Neural-network predictions for real and hypothetical materials (not calculations).

formula; functional; remark; result
HgZnSe (62.5% Hg)/InGaSb (6.25% In) heterojunction on In0.625Al0.375As(110); ML-HSE06 + spin-orbit coupling; this method failed a lab check; conduction-band offset (In0.0625Ga0.9375Sb minus Hg0.625Zn0.375Se) 1.06 eV
Al0.75Ga0.25As0.25Sb0.75/In0.25Al0.1875Ga0.5625Sb on GaSb(001); ML-HSE06 + spin-orbit coupling; this method failed a lab check; conduction-band offset (In0.25Al0.1875Ga0.5625Sb minus Al0.75Ga0.25As0.25Sb0.75) -0.22 eV